Estimated by a model fitted to DFT

orthorhombic Si2N2O, Ga atom occupying a Si site paired with substitutional Sn on the Si sublattice by ML-HSE06 -> binding energy (attraction positive) for Ga_Si(-1) + Sn_Si(-2) → Ga_Si–Sn_Si(-3) -1.08 eV
wurtzite GaN, Ga at an interstitial site in the first coordination shell of one Cr atom in an interstitial position by ML-HSE06 -> binding energy associated with Cr_i(+1) + Ga_i(+3) → Cr_i–Ga_i(+4) -0.72 eV
Y2O3, interstitial Pd atom with charge +1, bixbyite by estimated r2SCAN -> migration barrier 0.82 eV
tetragonal SrTiO3, Y on Sr's site next to interstitial H by ML-predicted HSE06 -> neutral complex dissociation energy -0.1 eV
baddeleyite-type HfO2, Ti_Hf-Cu_i pair by ML-estimated HSE06 (remark: shallow levels aren't counted) -> energy of the +2/+1 transition above the valence band top 2.39 eV
cubic BAs, Si on B's site next to Te on As's site by ML-HSE06 -> pair binding energy at total charge +2 -0.82 eV
2H-MoS2, interstitial H atom complexed with an interstitial vanadium atom by surrogate HSE06 -> pairing energy (positive = bound) for Fermi energy at the valence band edge -0.39 eV
β-Si3N4, single Si vacancy directly beside Ga occupying one N site by surrogate HSE06 -> fixed-charge binding energy for Ga_N(+1) + v_Si(0) → Ga_N–v_Si(+1) 7.4 eV
corundum (Al2O3), N_O-Co_i pair by surrogate HSE06 (remark: shallow levels aren't counted) -> ε(0/-1) measured down from the conduction band edge 0.81 eV
La2O3 [P-3m1], diffusing Pt interstitials in charge state +1, hexagonal by surrogate HSE06 -> rate-limiting migration barrier 1.14 eV
CaF2, interstitial In in the +3 charge state, fluorite-type by ML-predicted HSE06 -> long-range migration barrier 2.27 eV
zinc-blende ZnTe, interstitial In atoms in charge state +3 by surrogate HSE06 -> kinetic barrier to long-range diffusion 1.22 eV
zinc-blende GaAs [F-43m], scandium at a gallium site paired with an oxygen atom at an interstitial site by estimated HSE06 -> binding energy associated with Sc_Ga(0) + O_i(0) → Sc_Ga–O_i(0) 0.35 eV
germanium, substitutional F on the Ge site with In substituting for Ge as its nearest neighbour by estimated HSE06 -> charge-conserving binding energy for F_Ge(+3) + In_Ge(-1) → F_Ge–In_Ge(+2) 1.85 eV
HfSiO4 [I41/amd], 0 state of Ta_i, zircon-type by surrogate HSE06 -> activation energy for migration 0.73 eV
zinc-blende InP [F-43m], As_In-Zr_In pair by estimated HSE06 (remark: shallow levels aren't counted) -> +2/+1 charge-state transition energy above the VBM 0.49 eV
zinc-blende ZnS, As on Zn's site next to Cl on S's site by ML-estimated HSE06 (remark: shallow levels aren't counted) -> transition level above valence band (+2/+1) 1.49 eV
wurtzite ZnO, 1NN complex of Cu at a site normally held by Zn with Ag substituting for Zn by estimated HSE06 -> equilibrium binding energy at the conduction band's bottom 0.19 eV
bulk hexagonal BN, nearest-neighbor pair of selenium replacing a nitrogen atom and lithium at a boron site by ML-predicted HSE06 (remark: shallow levels aren't counted) -> transition level for 0/-1 relative to the VBM 2.02 eV
ZnSe [F-43m], Nb migration by the vacancy mechanism, zinc-blende, on Zn's site, paired with a vacancy of Zn, charge -1 by ML-r2SCAN -> migration barrier 1.67 eV
alpha-quartz GeO2 [P3121], interstitial Be next to interstitial K by ML-estimated HSE06 -> charge-neutral pair binding energy 1.7 eV
3C-SiC, +1 state of vacancy-mediated Ta_C (V_C partner) by ML-estimated r2SCAN -> rate-limiting migration barrier 5.78 eV
CdTe [F-43m], N atom at an interstitial site in the -1 charge state, zinc-blende by estimated r2SCAN -> diffusion barrier 0.98 eV
HfZrO4 [Pc], 1NN complex of substitutional La on the Zr site with one Si atom in place of a host Zr atom, an ordered alloy by ML-predicted HSE06 (remark: shallow levels aren't counted) -> E_C − ε(+1/0) 4.87 eV